Surrogate-model predictions

Formula, Functional, Work of separation W_sep [J/m²]
cubic TiIr3(111)/B2 ThTe(110) interface, ML-predicted r2SCAN+rVV10, 3.24
Pm-3n V3Sb(100) on Pm-3n V3Ge(100), ML-predicted r2SCAN+rVV10, 4.75